Estimates, from a fitted model

Columns: ML-estimated direct gap [electronvolts]; ML-estimated Debye temperature [K]; ML-estimated enthalpy of formation [eV/atom]; ML-estimated atomic volume [Å³/atom]
AgGdSrSe₃ 2.33 210 -1.70 25.7
GeTe₀.₈₇S₀.₁₃ 0.39 210 -0.22 26.5
MoYN₃ 2.22 420 -0.99 13.83
SnS₀.₉₆Se₀.₀₄ 1.28 220 -0.52 24.5
GaOBr 4.61 230 -1.71 20.9
Tl₆Eu₆Ge₅Se₁₆S₃ 1.52 160 -1.07 28.5
GeS₀.₂₅Se₀.₇₅ 1.30 230 -0.30 22.2
La₁.₁₆Bi₀.₈₄S₃ (C2/m, monoclinic) 1.61 250 -1.55 24.6
GaH₀.₁Ag₀.₉Cl₄O₁₂ 4.24 240 -0.29 14.90
BiSeCl (Pnma, orthorhombic) 1.76 150 -0.66 27.4
Cd₂GeSe₄ 2.08 190 -0.56 26.4
Zr₃La₂N₆ 1.85 470 -1.80 14.89
PbNa₂S₃ 2.12 210 -0.81 23.9
(CH₃NH₃)₃Cu₂I₉ 1.75 160 -0.29 17.62
Ta0.6Mo0.4IrSn 1.63 280 -0.42 19.27
La₃Ag₀.₈₂Sn₀.₈Ge₀.₂S₇ 2.80 270 -1.75 23.6
InTl₃SrS₄ 2.19 170 -0.92 26.7
Si₀.₉₇Sn₀.₀₃ 1.70 580 -0.03 20.5
CuInMnSe₃ 1.59 200 -0.62 24.5
RbSe (P-62m, hexagonal) 2.33 150 -1.09 39.5
AgIn₀.₉Sn₀.₁O₂ (R-3m, rhombohedral) 2.88 290 -1.25 14.39
Ag₂Sb₄O₁₁ 2.22 370 -1.32 13.01
spinel MgDy₂S₄ 2.91 280 -2.14 24.3
Sn₀.₂₈Ge₀.₇₂S 1.44 250 -0.41 21.9
Ge₀.₄₂Sn₀.₅₈S 1.39 230 -0.47 22.9
RhK₂C₂ (P-3m1, trigonal) 1.89 250 0.01 23.6
(CH₃BrH₃)₃Bi₂Cl₉ 3.66 160 -0.49 16.59
Ag₃NbSe₄ 2.43 160 -0.45 27.5
NiH₆N₂Cl₂ 4.05 350 -0.60 10.78
Bi2Cl2HgI2Te2 1.48 120 -0.50 33.6
Cu₃AsS₃.₉₅O₀.₀₅ 1.39 330 -0.23 18.34
MgZnSi2Sb4 1.43 260 -0.10 28.1